These calculated values have been blurred a little, so none is exact.

What does approximate r2SCAN give for the migration barrier (in all three dimensions) of Cu migration by the interstitial mechanism in LaAlO3 (R-3c, rhombohedral, charge +2, unpaired electrons: 1)? about 1.83 eV.
Density functional theory with approximate r2SCAN puts the transition level above valence band (+1/-1) for beryllium-site boron in bromellite (beryllium oxide) at 7.35 eV.
We consider vacancy-assisted diffusion of substitutional tin on nickel sites in fcc nickel (Fm-3m, No. 225), for which the approximate r2SCAN solute-vacancy binding energy (positive if they attract) is about 0.47 eV.
Approximate r2SCAN | vacancy-assisted diffusion of substitutional oxygen on carbon sites in rock-salt titanium carbide (Fm-3m, No. 225) | migration barrier (in all three dimensions) | 3.45 eV
For the electron barrier from the first layer into the second for the K0.5Ag0.5NbO3/KTa0.5Nb0.5O3 heterojunction, pseudomorphic on K0.5Ag0.5NbO3(001) (remark: this method failed a lab check: barrier for electrons), the approximate dielectric-dependent hybrid + SOC value is about 0.5 eV.
For the fluorine-carbon pair (F_O–C_O) in alpha-quartz silica (P3221, No. 154) (remark: the host may rearrange around C_O–F_O(+3); C_O–F_O(+3) may not be converged), we find the approximate HSE06 binding energy (positive if they attract) (Fermi level at the valence band's top) to be about -1.34 eV.
For Ga on As's site next to O on As's site in zinc-blende GaAs (F-43m), the transition level above valence band (0/-1) at the approximate HSE06 level of theory is 1.17 eV.
The binding energy (positive if they attract) (Li_Al(0) + Zn_Al(0) → Li_Al–Zn_Al(0)) for the zinc-lithium pair (Zn_Al–Li_Al) in 2H-aluminum nitride, according to approximate r2SCAN, is about 0.47 eV.
